# Properties predicted by machine learning for known or invented materials (not first-principles results)

TlNiPu$_2$S$_4$ (Cmcm, no. 63) by ML-r2SCAN+rVV10 => shear modulus 27.9 GPa
CuAlP2S6 (P21/c) by ML-r2SCAN+D4 => shear modulus 21.2 GPa
NaCa3OsO6 (Pmma) by ML-DFT (r2SCAN) => shear modulus 64 GPa
YIn$_4$N$_5$ (Cmc2$_1$, no. 36) by ML-DFT (r2SCAN) => shear modulus 50 GPa
Na$_2$LaO(PO$_4$) (Pna2$_1$, no. 33) by ML-DFT-PBEsol => shear modulus 31.6 GPa
Ni$_9$Ir$_9$Pt$_2$ (P2/m, no. 10) by ML-DFT (r2SCAN) => shear modulus 136 GPa
LiCe$_2$N$_3$ (P-3m1, no. 164) by ML-DFT-PBEsol => shear modulus 50 GPa
PbCu$_4$(SeO$_3$)$_4$Br$_2$ (C2/c, no. 15) by ML-DFT (r2SCAN) => shear modulus 21.1 GPa
Hf$_2$CuN (Cmcm, no. 63) by ML-r2SCAN+rVV10 => shear modulus 92 GPa
BeSnN$_2$ (R-3m, no. 166) by ML-DFT (r2SCAN) => shear modulus 110 GPa
Ca$_2$Mg(CrO$_4$)$_2$·2H$_2$O (P-1, no. 2) by ML-DFT (r2SCAN) => shear modulus 38.6 GPa
BeSiO$_3$ (Amm2, no. 38) by ML-DFT (r2SCAN) => shear modulus 67 GPa
Cu$_2$Hg$_3$S$_4$ (Pbcn, no. 60) by ML-r2SCAN+rVV10 => shear modulus 15.5 GPa
SbRuOF6 (I213) by ML-r2SCAN+rVV10 => shear modulus 26.7 GPa
Rb$_2$Sb$_2$Te$_5$ (P-1, no. 2) by ML-r2SCAN+rVV10 => shear modulus 7.0 GPa
Hf$_6$MoO$_6$N$_6$ (R-3, no. 148) by ML-DFT (r2SCAN) => shear modulus 101 GPa
BaCu$_6$Al$_6$ (Immm, no. 71) by ML-DFT (r2SCAN) => shear modulus 62 GPa
Mn$_6$InGa$_5$Cu$_6$Ni$_9$ (Immm, no. 71) by ML-DFT (r2SCAN) => shear modulus 57 GPa
Ti22Nb2O49 (Pm) by ML-r2SCAN+U => shear modulus 63 GPa
Y3Ni6Pb5 (Immm) by ML-DFT (r2SCAN) => shear modulus 32.1 GPa
ScMgAu (P6$_3$/mmc, no. 194) by ML-DFT (r2SCAN) => shear modulus 31.6 GPa
Cs$_3$Ir$_2$O$_8$ (R-3m, no. 166) by ML-DFT (r2SCAN) => shear modulus 10.3 GPa
Sr$_2$HgO$_2$F$_2$ (I4/mmm, no. 139) by ML-DFT (r2SCAN) => shear modulus 33.1 GPa
cubic lithium antimonide by ML-DFT (r2SCAN) => shear modulus 27.3 GPa
HfTiPt (I4/mmm, no. 139) by ML-DFT (r2SCAN) => shear modulus 68 GPa
Hf$_4$InC$_3$ (P6$_3$/mmc, no. 194) by ML-DFT (r2SCAN) => shear modulus 135 GPa
K$_2$PtF$_4$ (P4/mmm, no. 123) by ML-r2SCAN+rVV10 => shear modulus 14.4 GPa
Sc$_{14}$VRu (P4/mmm, no. 123) by ML-DFT (r2SCAN) => shear modulus 29.5 GPa
K3Y3Sc10Cu51Ag2 (Pmm2) by ML-DFT (r2SCAN) => shear modulus 27.3 GPa
Mn$_2$PtN (I-4m2, no. 119) by ML-DFT (r2SCAN) => shear modulus 78 GPa
CsRbPdF$_4$ (Pmmm, no. 47) by ML-DFT (r2SCAN) => shear modulus 10.8 GPa
Fe$_5$AlB$_2$ (I4/mcm, no. 140) by ML-DFT (r2SCAN) => shear modulus 110 GPa